| formula | symmetry | case | functional | remark | result |
|---|---|---|---|---|---|
| PtNi3In4Ca4 | C2, No. 5 | - | ML-PBEsol with spin–orbit coupling | - | bulk resistivity at room temperature 37.1 uOhm cm |
| RbOH·H2O | Cmc21 | N on O's site | ML-r2SCAN with HSE06 band edges | further charges may be stable | (0/−1) defect level above the top of the valence band 2.36 eV |
| UNa6S2(10-10) slab | P-3m1, No. 164 | - | ML-r2SCAN+rVV10 | - | surface energy σ 0.35 J m-2 |
| Th2B | P-31m, No. 162 | - | ML-PBEsol with spin–orbit coupling | - | bulk resistivity at room temperature 69 uOhm cm |
| K2S | Fm-3m | - | ML-r2SCAN+rVV10 | - | predicted energy band gap 2.78 eV |
| GaRu5W2B2 | P4/mbm, No. 127 | - | ML-r2SCAN | - | K_0 314 GPa |
| In2La4PS | P2/m, No. 10 | - | ML-r2SCAN+rVV10 | - | plasma energy 2.48 eV |
| Pd7SnSe2 | I4/mmm | neutral Se vacancy, Se-rich | ML-r2SCAN+rVV10 | - | E_f 1.85 eV |
| SnMnBiSe6 | Pc, No. 7 | - | ML-r2SCAN+U | - | K_0 28.4 GPa |
| V2CP | P63/mmc, No. 194 | neutral v_V, V-rich limit | ML-r2SCAN | - | E_f 3.60 eV |
| ZnLi2GeO4(0 1 0) slab | Pmn21, No. 31 | - | ML-r2SCAN | - | ionization energy 6.32 eV |
| Sb | R-3m, No. 166 | gallium dissolved at low concentration | ML-r2SCAN+rVV10 | - | enthalpy of solution from the pure element 0.24 eV |